Surrogate-model predictions

As on Al's site next to Li on Al's site in α-Al2O3 was studied in ML-predicted HSE06 (remark: shallow levels aren't counted), where its ε(+3/+2) above the valence band maximum equals 0.06 eV.